Properties predicted by machine learning for materials that may not exist.

crystal  symmetry  functional  direct optical absorption onset E_onset at 1 μm⁻¹ [eV]
Ge10H8Cl2N2OSeV  P-1  ML-r2SCAN+rVV10 shifted to the HSE06 gap  2.24
YGeF7  P2_1  ML-r2SCAN shifted to the HSE06 gap  8.84
radium lanthanum niobium oxide (Ra2LaNbO6)  C2/m  ML-r2SCAN shifted to the HSE06 gap  4.90
Fr14CrCo7Po15At  R-3m  ML-r2SCAN+rVV10 shifted to the HSE06 gap  1.51
HBrO3  P2_12_12_1  ML-r2SCAN+rVV10 shifted to the HSE06 gap  5.45
rubidium sodium manganese oxide (Rb2NaMnO4)  P2_1  ML-r2SCAN+U shifted to the HSE06 gap  3.61
Al4HCl6  Pmn2_1  ML-r2SCAN+rVV10 shifted to the HSE06 gap  4.10
MgGeSe3  Pnma  ML-r2SCAN+U shifted to the HSE06 gap  1.95